Estimates, from a fitted model

Columns: ML-estimated formation energy [eV per atom]; ML-estimated Debye temperature [K]; ML-estimated room-temperature thermal conductivity [W/(m K)]; ML-estimated Young modulus [gigapascals]
Sr3Se4 | -1.93 226 1.22 56
Na2In5Se3Br11 | -1.09 141 0.78 20.2
KAsBr6 | -0.75 123 0.68 13.1
Y3In5O12 | -2.70 458 7.3 178
Sr2Y2O5 | -3.55 433 2.37 150
Mn2P3 | -0.45 576 6.9 236
Y16ScAl9 | -0.41 293 1.86 81
Ge2Bi2Se5 | -0.36 193 0.72 57